PbSi7P10 (P1), Fe replacing P, under the most favorable growth conditions for the defect by ML-r²SCAN with HSE06 band edges (remark: further charges may be stable) -> formation energy with Fermi level at valence band top (charge 0) 2.23 eV
Si(SO3)2 (P21/c), Bi on Si's site, in the growth that favours it most by ML-r²SCAN with HSE06 band edges (remark: further charges may be stable) -> formation energy with Fermi level at valence band top (charge 0) 2.92 eV
indium aluminum arsenide (In7AlAs8) (F-43m), As self-interstitial, under the most favorable growth conditions for the defect by ML-r²SCAN with HSE06 band edges (remark: further charges may be stable) -> formation energy with Fermi level at valence band top (charge 0) 2.66 eV
magnesium strontium nitride (MgSr2N2) (C2/c), H interstitial, under the most favorable growth conditions for the defect by ML-r²SCAN with HSE06 band edges (remark: further charges may be stable) -> formation energy with Fermi level at valence band top (charge 0) 1.08 eV
strontium titanium oxide (SrTiO3) (Pnma), Ti on the Sr site, under the most favorable growth conditions for the defect by ML-r²SCAN with HSE06 band edges (remark: further charges may be stable) -> formation energy with Fermi level at valence band top (charge 0) 1.73 eV
barium gallium aluminum telluride (BaGaAlTe4) (P4/nbm), Si replacing Ga, under the most favorable growth conditions for the defect by ML-r²SCAN+rVV10 with HSE06 band edges (remark: further charges may be stable) -> formation energy with Fermi level at valence band top (charge 0) 0.80 eV
Ba2SnO4 (I4/mmm), La on Ba's site, in the growth that favours it most by ML-r²SCAN with HSE06 band edges (remark: further charges may be stable) -> formation energy with Fermi level at valence band top (charge 0) 1.54 eV